Wherever a method is named below, the value is a machine-learned estimate of what it would give, not a calculation or measurement. Some random noise has been added.

Estimated association energy for neutral defects (positive = bound) for a Re–Te defect pair (Re_{Ti}–Te_{O}) in anatase titanium dioxide (I4_1/amd, no. 141) (ML-predicted HSE06): 1.07 eV.
The ML-predicted r2SCAN+rVV10 prediction for the impurity-modified work of separation of the TiAl(101)/polar orthorhombic hafnia-structured ZrO2(210) interface with 7.8 magnesium atoms per square nanometre (remark: this method failed a lab check: a work of adhesion's change between two substrates) is 1.7 J m-2.
With the ML-predicted HSE06 functional, the binding energy for neutral pair from neutral constituents (positive = bound) for the (As_Ge + Mn_i) complex in diamond-cubic Ge (Fd-3m) works out to 0.6 eV.
The ML-predicted HSE06 result for the pairing energy (> 0 is attractive) for neutral defects of F on S's site next to interstitial Cl in 2H-WS2 (P63/mmc) is 2.9 eV.
ML-predicted r2SCAN minimum segregation energy (interface minus semiconductor interior, at the most favourable site) for one nitrogen atom in place of a host Ge atom sitting between the Ta2C (relaxed from COD 8101059) film and the Ge(111) surface (remark: an idealized interface): about -3.5 eV.
Modelling a single cobalt interstitial at the MoSi2/Ge(110) interface (remark: an idealized interface) with ML-predicted r2SCAN, one finds that the interface segregation energy is -2.0 eV.
The ML-predicted r2SCAN prediction for the minimum segregation energy (interface minus semiconductor interior, at the most favourable site) of magnesium on a host lattice site placed at the Ru2Si (Co2Si type)-on-SiGe(110) interface (remark: an idealized interface) is -2.07 eV.
